Predictions of a model fitted to DFT for real and hypothetical materials:

When KTaO3/La0.5Bi0.5ScO3 on KNbO3(001) is calculated with an ML model of a dielectric-dependent hybrid + spin-orbit coupling (remark: this method failed a lab check), the hole barrier from the first layer into the second layer is -0.9 eV.
We ran an ML model of a dielectric-dependent hybrid + spin-orbit coupling on the interface of β-Ga2O3 with β-AlGaO3 (substrate: β-Al0.75Ga1.25O3(−201)) (remark: this method failed a lab check) and found that its hole barrier from the first layer into the second layer is 0.2 eV.
When β-Ga2O3/β-Al1.5In0.5O3 on β-Al1.25Ga0.75O3(010) is calculated with an ML model of a dielectric-dependent hybrid + spin-orbit coupling (remark: this method failed a lab check), the hole barrier from the first layer into the second layer is 0.2 eV.
When the interface of SrTiO3 with Bi0.5La0.5GaO3 (substrate: PbTiO3(001)) is calculated with an ML model of a dielectric-dependent hybrid + spin-orbit coupling (remark: this method failed a lab check), the hole barrier from the first layer into the second layer is -0.4 eV.
When the interface of β-In0.25Al0.75GaO3 with β-Ga1.5Al0.5O3 (substrate: β-Al1.5In0.25Ga0.25O3(001)) is calculated with an ML model of a dielectric-dependent hybrid + spin-orbit coupling (remark: this method failed a lab check), the hole barrier from the first layer into the second layer is 0.0 eV.
When the interface of KTaO3 with Sr0.5Ba0.5GeO3 (substrate: Ba0.5Pb0.5TiO3(001)) is calculated with an ML model of a dielectric-dependent hybrid + spin-orbit coupling (remark: this method failed a lab check), the hole barrier from the first layer into the second layer is -0.5 eV.
We ran an ML model of a dielectric-dependent hybrid + spin-orbit coupling on the interface of Pb0.5Sr0.5SnO3 with BaSnO3 (substrate: Ba0.5Sr0.5HfO3(001)) (remark: this method failed a lab check) and found that its hole barrier from the first layer into the second layer is 0.8 eV.
When the interface of β-Ga1.25Al0.75O3 with β-In0.5Al1.5O3 (substrate: β-Al0.25Ga1.75O3(010)) is calculated with an ML model of a dielectric-dependent hybrid + spin-orbit coupling (remark: this method failed a lab check), the hole barrier from the first layer into the second layer is 0.3 eV.
We ran an ML model of a dielectric-dependent hybrid + spin-orbit coupling on the interface of β-Ga0.5Al1.5O3 with β-Al1.25In0.5Ga0.25O3 (substrate: β-Ga2O3(001)) (remark: this method failed a lab check) and found that its hole barrier from the first layer into the second layer is -0.2 eV.
When the interface of β-Ga1.25Al0.75O3 with β-In0.25Al0.75GaO3 (substrate: β-Al1.25In0.25Ga0.5O3(001)) is calculated with an ML model of a dielectric-dependent hybrid + spin-orbit coupling (remark: this method failed a lab check), the hole barrier from the first layer into the second layer is 0.0 eV.
When the interface of LaIn0.5Sc0.5O3 with NaSbO3 (substrate: BaSnO3(001)) is calculated with an ML model of a dielectric-dependent hybrid + spin-orbit coupling (remark: this method failed a lab check), the hole barrier from the first layer into the second layer is 0.3 eV.
We ran an ML model of a dielectric-dependent hybrid + spin-orbit coupling on β-Al0.75Ga1.25O3/β-Al0.75In0.5Ga0.75O3 on β-Al0.5Ga1.5O3(001) (remark: this method failed a lab check) and found that its hole barrier from the first layer into the second layer is -0.2 eV.
We ran an ML model of a dielectric-dependent hybrid + spin-orbit coupling on the interface of BaTiO3 with Ca0.5Ba0.5HfO3 (substrate: BaTiO3(001)) (remark: this method failed a lab check) and found that its hole barrier from the first layer into the second layer is 0.8 eV.
We ran an ML model of a dielectric-dependent hybrid + spin-orbit coupling on the interface of β-In0.25Al0.75GaO3 with β-Ga1.25Al0.75O3 (substrate: β-Al0.75Ga1.25O3(001)) (remark: this method failed a lab check) and found that its hole barrier from the first layer into the second layer is 0.1 eV.
When the interface of BaTi0.75Hf0.25O3 with CaSnO3 (substrate: SrTiO3(001)) is calculated with an ML model of a dielectric-dependent hybrid + spin-orbit coupling (remark: this method failed a lab check), the hole barrier from the first layer into the second layer is 0.9 eV.
We ran an ML model of a dielectric-dependent hybrid + spin-orbit coupling on the interface of BaTi0.75Hf0.25O3 with Sr0.5Pb0.5Sn0.5Ti0.5O3 (substrate: Sr0.5Pb0.5ZrO3(001)) (remark: this method failed a lab check) and found that its hole barrier from the first layer into the second layer is -0.5 eV.
When LaAlO3/KNbO3 on KTa0.5Nb0.5O3(001) is calculated with an ML model of a dielectric-dependent hybrid + spin-orbit coupling (remark: this method failed a lab check), the hole barrier from the first layer into the second layer is 0.0 eV.
When the interface of KNb0.75Ta0.25O3 with RbNbO3 (substrate: SrSnO3(001)) is calculated with an ML model of a dielectric-dependent hybrid + spin-orbit coupling (remark: this method failed a lab check), the hole barrier from the first layer into the second layer is 0.0 eV.
When the interface of β-Ga2O3 with β-Ga1.75Al0.25O3 (substrate: β-Al0.5In0.5GaO3(001)) is calculated with an ML model of a dielectric-dependent hybrid + spin-orbit coupling (remark: this method failed a lab check), the hole barrier from the first layer into the second layer is 0.0 eV.
When the interface of Ca0.5Sr0.5SnO3 with La0.5Y0.5Ga0.5Sc0.5O3 (substrate: LSAT(001)) is calculated with an ML model of a dielectric-dependent hybrid + spin-orbit coupling (remark: this method failed a lab check), the hole barrier from the first layer into the second layer is -0.7 eV.
We ran an ML model of a dielectric-dependent hybrid + spin-orbit coupling on SrTiO3/Y0.5Bi0.5GaO3 on BiAl0.25Sc0.75O3(001) (remark: this method failed a lab check) and found that its hole barrier from the first layer into the second layer is -0.7 eV.
When the interface of Pb0.5Sr0.5HfO3 with BaTi0.75Hf0.25O3 (substrate: Sr0.5Ca0.5HfO3(001)) is calculated with an ML model of a dielectric-dependent hybrid + spin-orbit coupling (remark: this method failed a lab check), the hole barrier from the first layer into the second layer is 0.7 eV.
We ran an ML model of a dielectric-dependent hybrid + spin-orbit coupling on the interface of KTaO3 with BaTi0.75Hf0.25O3 (substrate: SrTiO3(001)) (remark: this method failed a lab check) and found that its hole barrier from the first layer into the second layer is -0.3 eV.
We ran an ML model of a dielectric-dependent hybrid + spin-orbit coupling on the interface of β-AlGaO3 with β-Ga1.25Al0.75O3 (substrate: β-Al0.25In0.25Ga1.5O3(010)) (remark: this method failed a lab check) and found that its hole barrier from the first layer into the second layer is 0.0 eV.